Estimates, from a fitted model

For each compound: ML-estimated characteristic Debye temperature [K]; ML-estimated heat conductivity [W/(m K)]; ML-estimated atomic volume Ω [Å³ per atom]; ML-estimated bulk modulus [GPa]
BaPtC3 is 300, 13.9, 17.5, 79
Co1 Lu1 Si1 is 360, 8.0, 15.9, 130
In3 Pt2 is 240, 55, 19.6, 120
Dy0.1Mo0.9 is 380, 57, 16.5, 220
Sb2 Tl1 is 130, 5.1, 30, 33
Pd₀.₂Co₀.₈ is 410, 94, 11.9, 190
B3 Nb4 Re1 is 580, 37.7, 12.4, 280
Br1 O1 Sb1 is 170, 1.48, 23, 25
Cd1 Ni1 S2 is 270, 2.55, 17.6, 70
Ge2 Os5 Ta1 Ti2 [P4/mbm] is 350, 10.7, 14.6, 280
Au1 In1 is 160, 63, 21, 80
Cu2 O2 S2 Sn1 Zn1 [P3₂21] is 310, 2.66, 16.3, 80
Fe0.85Co0.15Sn is 310, 7.0, 17.5, 90
Ca1 Ge2 Pt1 is 270, 14.6, 19.5, 100
Cr3 Li2 Si1 is 440, 7.5, 13.7, 68
Ca2 H1 Mn2 O15 Rb1 Si5 [P1̄] is 480, 1.83, 12.7, 80
iridium trioxide is 430, 28.8, 11.1, 130
La3 Ni3 Sb4 is 260, 6.0, 23, 80
Ir₀.₀₈Pt₀.₉₂ is 230, 43.8, 15.0, 280
La7 Pt3 is 160, 0.87, 30, 47
Sr₃.₆Sc₀.₄Bi₃ [I4̄3d] is 170, 0.66, 36, 36
Ho10.51RuAl2.49 is 220, 0.96, 27, 57
Bi1 Fe1 O1 Sb1 is 180, 5.2, 21, 53
Co1 Mo1 N2 is 550, 32.7, 9.5, 280
Ga1 Ti5 Tl2 is 300, 2.57, 18.2, 110
Ge2 Mg1 Na2 Se6 is 190, 0.90, 26, 24
Al1 La1 Ni2 is 260, 18.8, 18.1, 80
SrCaLa2O5 is 400, 1.53, 16.0, 100
Ca3Cr2(CO4)3 [Ia-3d] is 590, 3.94, 11.1, 110
La₂.₉₉Nd₀.₀₁Bi₄Pt₃ is 180, 0.92, 26, 90
Al8 Cr4 Yb1 is 470, 5.9, 15.8, 100
La₀.₈Ce₀.₂Cu₀.₉₇Sb₂ [P4/nmm] is 230, 12.4, 24, 71